{"formula": "Y₄Ge₃O₁₂", "sg": "I4̄3d", "case": "Y–Ge antisite pair, charge: 0", "xc": "ML-DFT-r2SCAN", "energy cost of swapping two nearby atoms [eV]": 3.7}
{"formula": "SiO₂–Mg₃Ta interface", "xc": "ML-DFT-r2SCAN", "remark": "a learned potential made the glass; this method failed a lab check", "Φm,eff [eV]": 3.3}
{"formula": "LiMg₆Ga₂AlTe₉", "sg": "P2/c", "xc": "ML-DFT-HSE06", "predicted Eg [eV]": 1.1}
{"formula": "P6/mmm BaAg5(11-21) on P63/mmc BaAgSb(10-12)", "xc": "ML-r2SCAN+rVV10 with HSE06 band edges", "remark": "this method failed a lab check", "n-SBH [eV]": 0.4}
{"formula": "Ag₂Au₄Al", "sg": "Cmmm", "xc": "ML-DFT-r2SCAN", "heat of formation [eV per atom]": -0.1}
{"formula": "Ti₆FeSi₂", "sg": "P6̄2m", "case": "(112̄2) face", "xc": "an ML model of the study of adsorption in HSE06 (starting from r2SCAN's structures)", "energy of adsorption of CO from the Heyd–Scuseria–Ernzerhof (HSE06) functional [eV]": -3.2}
{"formula": "BO(OH)", "sg": "Pmn2₁", "xc": "ML-r2SCAN+U", "remark": "without LO-TO splitting", "highest phonon wavenumber at q = 0 (without LO–TO splitting) [cm^-1]": 3417}
{"formula": "Mn", "sg": "I4̄3m", "case": "dilute Sc dopant", "xc": "ML-DFT-r2SCAN", "solution energy relative to the elemental solute [eV]": -0.3}
{"formula": "Sr₃Ag₂Bi₄", "sg": "C2/m", "xc": "ML-DFT-HSE06", "predicted Eg [eV]": 0.0}
{"formula": "GaSi3P2", "sg": "P1", "xc": "ML-DFT-r2SCAN", "clamped-ion dielectric permittivity ε(∞)": 12}
{"formula": "a-Si₀.₆₁Y₀.₃₁Al₀.₀₈Ox", "xc": "an ML model of a learned potential", "density ρ [g cm⁻³]": 3.2}
{"formula": "Cr₆Co", "sg": "C2/m", "xc": "ML-DFT-r2SCAN", "ρ(300 K) [μΩ-cm]": 43}
{"formula": "K₂SnSrCl₆", "sg": "Fm3̄m", "case": "(110) face", "xc": "ML-DFT-r2SCAN", "ionisation energy [eV]": 6.0}
{"formula": "Ni₇Ir₃", "sg": "C2/m", "xc": "ML-DFT-r2SCAN", "remark": "without LO-TO splitting", "highest phonon wavenumber at q = 0 (without LO–TO splitting) [cm^-1]": 268}
{"formula": "YSbSe₃", "sg": "Pnma", "case": "neutral vacant antimony site (VSb), Sb-rich limit", "xc": "ML-r2SCAN+rVV10", "E_form [eV]": 2.5}
{"formula": "Ge₄H₁₄Cl₂N₂OAs", "sg": "C2/c", "xc": "ML-r2SCAN+rVV10", "conduction-band effective mass [mₑ]": 0.9}
{"formula": "K₂Ce(NO₃)₆", "sg": "P2₁/c", "xc": "ML-DFT-r2SCAN", "electronic part of the relative permittivity at the r²SCAN level": 2.7}
{"formula": "Ba₄Zr₃CuRu₂O₁₄", "sg": "P1̄", "case": "oxygen vacancy (Va_{O}) diffusion, ion charge: -2, path: the easiest", "xc": "ML-r2SCAN on a learned potential's paths", "barrier height for migration [eV]": 1.1}
{"formula": "Ac2SF4", "sg": "R-3m", "xc": "ML-DFT-r2SCAN", "remark": "without LO-TO splitting", "highest phonon wavenumber at q = 0 (without LO–TO splitting) [cm^-1]": 369}
{"formula": "amorphous Si58B33Ti9 oxide", "xc": "ML-r2SCAN+rVV10", "remark": "a learned potential made the glass", "density ρ [g cm⁻³]": 2.2}
{"formula": "ScCaNiIr", "sg": "F4̄3m", "xc": "ML-DFT-r2SCAN", "ħω_p [eV]": 3.5}
{"formula": "BaNi(PO₄)₂", "sg": "C2/m", "case": "Ba–Ni antisite pair, charge: 0", "xc": "ML-r2SCAN+U", "energy cost of swapping two nearby atoms [eV]": 6.6}
{"formula": "KMgFe(PO₄)₂", "sg": "P2₁/c", "case": "(101) face, from the bulk band edges", "xc": "ML-DFT-HSE06", "ionisation energy [eV]": 7.9}
{"formula": "LaNiAl₄Ge₂", "sg": "P4/mmm", "xc": "ML-DFT-r2SCAN", "shear modulus μ [GPa]": 61}
{"formula": "Na in contact with N-terminated diamond(110)", "xc": "ML-r2SCAN with HSE06 band edges", "remark": "this method failed a lab check", "n-SBH [eV]": 1.8}
{"formula": "YSe in contact with c-BN(001)", "xc": "ML-r2SCAN with HSE06 band edges", "remark": "this method failed a lab check", "n-SBH [eV]": 3.3}
{"formula": "Ti3AlO", "sg": "Pm-3m", "xc": "ML-DFT-r2SCAN", "shear modulus μ [GPa]": 54}
{"formula": "Mg₂Ir₅SbB₂", "sg": "P4/mbm", "case": "Sb–Mg antisite pair, charge: 0", "xc": "ML-DFT-r2SCAN", "energy cost of swapping two nearby atoms [eV]": 1.8}
{"formula": "Na₂MnNp₂S₆", "sg": "C2/m", "xc": "ML-DFT-r2SCAN", "electronic part of the relative permittivity at the r²SCAN level": 6.0}
{"formula": "Na₂ZrTe₃", "sg": "C2/m", "xc": "ML-DFT-r2SCAN", "mh [mₑ]": 0.5}
{"formula": "Zn3Y2O6", "sg": "R3m", "xc": "ML-DFT-HSE06", "predicted Eg [eV]": 3.6}
{"formula": "TlCuH2F2", "sg": "P21/c", "xc": "ML-DFT-r2SCAN", "incompressibility [GPa]": 20}